Properties predicted by machine learning for real and hypothetical materials (not simulated directly).

We ran ML-r²SCAN on La4Sr3 (space group Immm) and found that its inverse volume compressibility is 16 GPa.
When CoY₂C₂ (space group C2/m) is calculated with ML-r²SCAN, the inverse volume compressibility is 108 GPa.
We ran ML-r²SCAN+rVV10 on C₁₀H₂₀O₇ (space group P1̄) and found that its inverse volume compressibility is 14 GPa.
When VUKO₆ (space group P2/m) is calculated with ML-r²SCAN, the inverse volume compressibility is 29 GPa.
We ran ML-r²SCAN on GaPd₄Ca (space group Cmmm) and found that its inverse volume compressibility is 119 GPa.
When Hf8Sn (space group I4/mmm) is calculated with ML-r²SCAN, the inverse volume compressibility is 110 GPa.
When Ba5CaO6 (space group C2/m) is calculated with ML-r²SCAN, the inverse volume compressibility is 79 GPa.
When CoZnBr₄ (space group I4₁md) is calculated with ML-r²SCAN+U, the inverse volume compressibility is 22 GPa.
We ran ML-r²SCAN on AgPd₆Zr (space group P4/mmm) and found that its inverse volume compressibility is 170 GPa.
We ran ML-r²SCAN on Pt₃Sn₈Al₂₁ (space group P4̄m2) and found that its inverse volume compressibility is 77 GPa.
When AuGaZnMg₄Ca₂ (space group Cm) is calculated with ML-r²SCAN, the inverse volume compressibility is 44 GPa.
When CaSc2SnN4 (space group Cmcm) is calculated with ML-r²SCAN, the inverse volume compressibility is 152 GPa.
When Ti3InO (space group Cmcm) is calculated with ML-r²SCAN, the inverse volume compressibility is 139 GPa.
When InBa₄Hf₅ (space group P4/mmm) is calculated with ML-r²SCAN, the inverse volume compressibility is 30 GPa.
When ZnPtZr (space group P1) is calculated with ML-r²SCAN, the inverse volume compressibility is 153 GPa.
When PtLaP (space group P6₃/mmc) is calculated with ML-r²SCAN, the inverse volume compressibility is 122 GPa.
When V₆Si₂B (space group P6̄2m) is calculated with ML-r²SCAN, the inverse volume compressibility is 205 GPa.
When C6H22N4O16Fe4Pd4 (space group P-1) is calculated with ML-r²SCAN+rVV10, the inverse volume compressibility is 37 GPa.
We ran ML-r²SCAN+U on Yb₄CoB₂O₁₀ (space group P2₁/c) and found that its inverse volume compressibility is 163 GPa.
When GaV₂Te (space group R3̄m) is calculated with ML-r²SCAN, the inverse volume compressibility is 56 GPa.
When Cu₂AlHfBa₂Te₆ (space group P1) is calculated with ML-r²SCAN, the inverse volume compressibility is 34 GPa.
When Zn₄Pt₃Ir (space group P4/mmm) is calculated with ML-r²SCAN, the inverse volume compressibility is 202 GPa.
When MnGd2BiN (space group P4/mmm) is calculated with ML-r²SCAN, the inverse volume compressibility is 83 GPa.
When Ir₂InS₄ (space group Fd3̄m) is calculated with ML-r²SCAN, the inverse volume compressibility is 114 GPa.
We ran ML-r²SCAN on In₂Au₃Zr (space group P6₃/mmc) and found that its inverse volume compressibility is 114 GPa.
When Sr2Si2Sn2P7Au2 (space group P-6) is calculated with ML-r²SCAN, the inverse volume compressibility is 61 GPa.
When Ni₇Ga₈Ge₃ (space group P4mm) is calculated with ML-r²SCAN, the inverse volume compressibility is 134 GPa.
When Cu₃BaS₃ (space group R3̄) is calculated with ML-r²SCAN, the inverse volume compressibility is 62 GPa.
When barium metatantalate (BaTa₂O₆) (space group P3̄1m) is calculated with ML-r²SCAN, the inverse volume compressibility is 87 GPa.
We ran ML-r²SCAN on PuSr₂NaO₆ (space group Fm3̄m) and found that its inverse volume compressibility is 85 GPa.
When TaCrMg₂O₆ (space group R3) is calculated with ML-r²SCAN, the inverse volume compressibility is 191 GPa.
When C₁₄H₁₆NdN₂O₆ (space group P2₁/c) is calculated with ML-r²SCAN+rVV10, the inverse volume compressibility is 19 GPa.